# Learned estimates of DFT results for real and hypothetical materials (not calculations)

ML-HSE06 + spin-orbit coupling predicts that the GaSb/InGaAs (43.75% In) heterojunction, coherently strained to (001)-oriented GaAs (remark: this method failed a lab check) has a valence band offset E_v(GaSb) − E_v(In0.4375Ga0.5625As) of 1.0 eV.

ML-r²SCAN+rVV10 gives a neutral vacancy on the Se sublattice in monoclinic KNbSe2 (#8) (Se-rich) an energy of formation of 3.8 eV.

ML-hybrid DFT (HSE06) predicts that Cr on Ti's site in SrTiN2 (P4/nmm) (remark: further charges may be stable) has a (1+/0) defect level above the top of the valence band of 0.9 eV.

ML-HSE06 + spin-orbit coupling predicts that the GaAsSb (68.75% Sb)/In0.8125Ga0.1875As0.625P0.375 heterojunction, coherently strained to (110)-oriented InP (remark: this method failed a lab check) has a conduction band offset E_c(In0.8125Ga0.1875As0.625P0.375) − E_c(GaAs0.3125Sb0.6875) of -0.5 eV.